- TaReB in Ima2, orthorhombic: ML-r2SCAN predicted band gap 0.00 eV
- ZrTaB2 in Amm2, orthorhombic: ML-r2SCAN bulk elastic modulus 233 GPa
- BaEuFeSe2O10 in P6_3mc, hexagonal: ML-r2SCAN E_f -1.74 eV/atom
- Ca11AlSb9 in Iba2, orthorhombic: ML-r2SCAN G-modulus 25.8 GPa
- Co3Sn2B2 in Cmmm, orthorhombic: ML-r²SCAN+rVV10 G-modulus 63 GPa
- TlScGeI6 in P312: ML-r²SCAN+rVV10 hole effective mass 1.12 m_0
- EuCo2Mg9 in P6/mmm, hexagonal, V_Eu migration, path: the easiest: ML-r²SCAN on a learned potential's paths migration barrier 1.29 eV
- Li8Ge3 in R-3m, rhombohedral: ML-PBEsol + spin-orbit coupling resistivity ρ at 300 K 28.7 μΩ-cm
- a-Si–Ta–Y–O–N (29.3 at.% Si, 3.1 at.% Ta, 2.4 at.% Y, 55.4 at.% O and 9.8 at.% N): ML-HSE06 (remark: a learned potential made the glass) predicted bandgap energy with band tails included 4.19 eV
- GaSb0.8125As0.1875/GaSb0.6875As0.3125 heterojunction (substrate: InP(001)): ML-HSE06 + spin-orbit coupling (remark: this method failed a lab check) conduction-band edge of the second layer above that of the first layer -0.11 eV
- Ra2TeBr2 in Ibam: ML-r²SCAN and r²SCAN+rVV10 ε_s 8.6
- Li3(H2SO4)(HSO4)3 in P1, triclinic: ML-r2SCAN m_e* 0.60 m_0
- a-Si–Ta–O (23.3 at.% Si, 8.6 at.% Ta and 68.1 at.% O): ML-r²SCAN with HSE06's shift (remark: a learned potential made the glass; this method failed a lab check) predicted Tauc gap 5.40 eV
- VRuB2 (010) surface in Pmc2_1, orthorhombic: ML-RPBE RPBE ΔE_ads(*H) -0.35 eV
- film of CaZrO3 (001) on Cs2SnCl6 (100): ML-r²SCAN+rVV10 with HSE06 band edges valence-band edge of the film above that of the substrate 0.97 eV
- UMo6Sb8 (10-10) surface in R-3, rhombohedral: ML-RPBE ΔE_CO* (RPBE) -1.34 eV
- C15H10O6Mg in P2/c, monoclinic: ML-r²SCAN+rVV10 hole effective mass 5.8 m_0
- F-43m CdS(110) on P-4m2 Si3Ge(112) [diamond structure (110)], fit 4: ML-r²SCAN+rVV10 with HSE06 band edges valence-band edge of the film above that of the substrate -1.71 eV
- Ba2Ca2Sb2S in I4/mmm, tetragonal: ML-HSE06 predicted band gap 1.03 eV
- CsRb2SrBr5 in Immm, orthorhombic: ML-r²SCAN+rVV10 predicted band gap 4.52 eV
- AgTaO3/Bi0.5La0.5GaO3 heterojunction (substrate: SrTiO3(001)): an ML model of a dielectric-dependent hybrid + spin-orbit coupling (remark: this method failed a lab check) conduction-band edge of the second layer above that of the first layer 0.84 eV
- Ba2Sn2AsP3 in Fmm2, orthorhombic, phosphorus-site silicon (Si_P), in the growth that favours it most: ML-r²SCAN with HSE06 band edges (remark: further charges may be stable) E_form (E_F at midgap) 1.86 eV
- a-Si–Sr–Zr–Sn–O–N (17 at.% Si, 12.9 at.% Sr, 9.6 at.% Zr, 2.1 at.% Sn, 35.1 at.% O and 23.4 at.% N): ML-r²SCAN with HSE06's shift (remark: a learned potential made the glass; this method failed a lab check) predicted Tauc gap 3.74 eV
- PdBe in Pm-3m, (111) surface: ML-r2SCAN specific surface energy 1.97 J/m^2
- LaOs2/β-Ga2O3 (001) metal-semiconductor junction: ML-r²SCAN with HSE06 band edges (remark: this method failed a lab check) φ_Bn 0.00 eV
- In0.375Al0.625P/Ge on AlAs0.875Sb0.125(001): ML-HSE06 + spin-orbit coupling (remark: this method failed a lab check) conduction-band edge of the second layer above that of the first layer -0.09 eV
- Fe5Si (010) surface in Cmmm, orthorhombic: ML-RPBE ΔE_CO* (RPBE) -1.66 eV
- K2Mg7Cu6Mo6As2O28 in P-3m1: ML-r2SCAN m_e* 4.6 m_0
- LiSb3O8 in P21/c: ML-r2SCAN hole effective mass 3.9 m_0
- TaOBrCl2 in C2/m, monoclinic: ML-r²SCAN+rVV10 hole effective mass 3.6 m_0
- silver containing dissolved bismuth at 650 kelvin: ML-r2SCAN Gibbs energy of GB segregation -0.32 eV
- Ta3In in R3m: ML-r2SCAN orientation-averaged linear expansion coefficient α(300 K) 7.2 ×10⁻⁶ K⁻¹